Estimates, from a fitted model

Columns: ML-estimated energy of formation [eV/atom]; ML-estimated melting temperature [K]; ML-estimated heat conductivity [W/mK]; ML-estimated Debye temperature [kelvins]; ML-estimated coefficient of linear thermal expansion [ppm/K]
TeAsCl5 is -0.59, 371, 0.74, 150, 29.6
Ba4V2WO12 is -2.95, 1569, 1.45, 302, 11.7
Pd2Sn3 is -0.51, 1028, 28.9, 219, 15.0
RuS4 is -0.40, 881, 9.4, 309, 13.5
Mg0.8Ni0.2O is -2.71, 2662, 16.8, 842, 11.6
Sn3La5 is -0.79, 1856, 1.25, 195, 12.5
Ag2SrGeO4 is -1.64, 1347, 1.46, 252, 11.8
RuCs3F7 is -2.64, 875, 0.84, 189, 26.2
AgEu2Cl5 is -2.25, 957, 0.81, 194, 22.4
PtSb2Se6 is -0.28, 974, 2.45, 190, 14.7
IrP4 is -0.64, 1720, 25.9, 483, 5.7
Ge2S3H2 is -0.23, 439, 2.01, 212, 20.3
SSb is -0.27, 866, 1.44, 202, 20.2
HoSeI is -1.90, 1641, 1.95, 156, 16.0
BaMo0.4S0.6O4 is -2.52, 1386, 2.19, 286, 14.0
Fe2La is 0.00, 1260, 8.1, 223, 10.6